Estimates for ideal, clean interfaces

formula & method & remark & result \\
\hline
film of Pmmn Cu₃Al(021) on Pm3̄m ScPt₃(100) & surrogate r2SCAN+rVV10 & - & interface separation energy 3.75 J/m² \\
Pm-3m BaSnO3(100) on Pnma Sb2Se3(101) & surrogate r2SCAN+rVV10 & - & interface separation energy 0.59 J/m² \\
film of Fd3̄m NdPt₂(100) on Pbam Ru₅Si₃(110) & surrogate r2SCAN+rVV10 & - & interface separation energy 3.7 J/m² \\
Pbca ZnAs(001) on C2/m Ga2O3(100) & surrogate r2SCAN+rVV10 & - & interface separation energy 0.48 J/m² \\
film of P6₃/mmc Ta₂GaC(0001) on Pm3̄m YbPd(111) & surrogate r2SCAN+rVV10 & - & interface separation energy 3.78 J/m² \\
film of Cmc2₁ Si₂N₂O(100) on P4₂/mnm NiF₂(101) & surrogate r2SCAN+rVV10 & - & interface separation energy 2.67 J/m² \\
film of R3̄m RbLuS₂(101̄1) on Immm CsO(011) & surrogate r2SCAN+rVV10 & - & interface separation energy 0.4 J/m² \\
P63/mmc Tc(10-11) on Pbam Y4C5(010) & surrogate r2SCAN+rVV10 & - & interface separation energy 4.08 J/m² \\
film of Cmcm CaAg(111) on P6₃/mmc Zn(0001) & surrogate r2SCAN+rVV10 & - & interface separation energy 1.5 J/m² \\
film of P6₂22 NbSi₂(101̄1) on Pm3̄m TbMg(111) & surrogate r2SCAN+rVV10 & - & interface separation energy 2.9 J/m² \\
film of P6₃/mmc La(0001) on I4/mcm Pt₃Ge(101) & surrogate r2SCAN+rVV10 & - & interface separation energy 3.83 J/m² \\
film of Fd3̄m Si(110) on Fm3̄m K₂Pt(110) & surrogate r2SCAN+rVV10 & - & interface separation energy 1.79 J/m² \\
Fm-3m Ni(111) on Fd-3m YRh2(111) & surrogate r2SCAN+rVV10 & - & interface separation energy 3.48 J/m² \\
F-43m NiMnSb(110) on Fd-3m ScNi2(100) & surrogate r2SCAN+rVV10 & - & interface separation energy 3.11 J/m² \\
Pm-3m ThTe(110) on Pm-3m HoHg(110) & surrogate r2SCAN+rVV10 & - & interface separation energy 2.04 J/m² \\
film of Fm3̄m KCl(110) on F4̄3m GaP(110) & surrogate r2SCAN+rVV10 & - & interface separation energy 0.3 J/m² \\
film of Fddd Sc₂S₃(001) on Fm3̄m Cs₂GeF₆(110) & surrogate r2SCAN+rVV10 & - & interface separation energy 0.43 J/m² \\
P-3m1 PdTe2(0001) on C2/m Ni3Sn4(001) & surrogate r2SCAN+rVV10 & - & interface separation energy 1.24 J/m² \\
film of P6₃/mmc C(0001) on Pnma TiSi(001) & surrogate r2SCAN+rVV10 & - & interface separation energy 0.52 J/m² \\
film of P6₃/mcm Nb₅N₆(0001) on I4/mmm In(101) & surrogate r2SCAN+rVV10 & - & interface separation energy 1.84 J/m² \\
Pm-3m YPd3(110) on Fm-3m Li2S(110) & surrogate r2SCAN+rVV10 & this method failed a lab check: work of separation & interface separation energy 1.64 J/m² \\
interface between Au(001) and ruthenium diboride-type RuB₂(210) & surrogate r2SCAN+rVV10 & this method has passed no lab check, and failed one on pairs that react & work of interfacial separation per unit area 2.74 J/m² \\
film of Fm3̄m Au(100) on P3̄m1 La₂O₃(0001) & surrogate r2SCAN+rVV10 & this method failed a lab check: work of separation & interface separation energy 0.82 J/m² \\
film of Pm3̄m TiRu(100) on P3̄1m InSiTe₃(0001) & surrogate r2SCAN+rVV10 & this method failed a lab check: work of separation & interface separation energy 2.23 J/m² \\